* Sc2In3Sb5W5O30 (P4_2nm): ML-r2SCAN+U (remark: without LO-TO splitting) highest optical phonon frequency at Γ 915 1/cm
* Al(SeO4)F (P4/mmm): ML-r2SCAN+rVV10 E_form -1.9 eV atom⁻¹
* Sr2Ru3Al4Ga (P-4m2): ML-r2SCAN ω_p 3.5 eV
* Li2SrO2 (R-3m): ML-r2SCAN+rVV10 m_h* 1.8 m_0
* cubic In2O3(100)/trigonal CaSb2O6(10-12) interface: ML-r2SCAN+rVV10 with HSE06 band edges VBO (film relative to the substrate) 1.0 eV
* Pt, Al as a dilute alloying solute: ML-r2SCAN solution energy relative to the elemental solute -3.0 eV
* Ca3AsN (P6_3/mmc): ML-r2SCAN+rVV10 m_h* 0.3 m_0
* La6Rh2O (P21/c), neutral O vacancy, O-rich: ML-r2SCAN E_f 6.1 eV
* amorphous AsS (atomic ratio As:S = 23:77): ML-r2SCAN (remark: a learned potential made the glass) DC dielectric constant 6.5
* Y3Au7In4 (C2/m), (Au_In + In_Au) defect complex, charge: 0: ML-r2SCAN site-exchange energy for two neighboring atoms 0.2 eV
* Sr3Ir2O7 (I4/mmm): ML-HSE06 estimated E_gap 0.0 eV
* amorphous SiTeSe (atomic ratio Si:Te:Se = 64:33:3): ML-r2SCAN+D3 (remark: a learned potential made the glass) estimated bandgap without tail states 1.4 eV
* Cd(0001) bonded to ScB2(10−11) (aluminium diboride structure): ML-r2SCAN+rVV10 (remark: this method failed a lab check) W_sep 1.6 J/m²
* ordered Ba0.5Ca0.5TiPd4 (C2/m): ML-r2SCAN E_form -0.6 eV atom⁻¹
* amorphous GeSiSbS (atomic ratio Ge:Si:Sb:S = 20:12:16:52): an ML model of a learned potential mass density ρ_m 3.2 g/cm³
* Ba4Na3Mn2Sb3S15 (R-3), (0001) surface: ML-r2SCAN VBM depth below vacuum 4.3 eV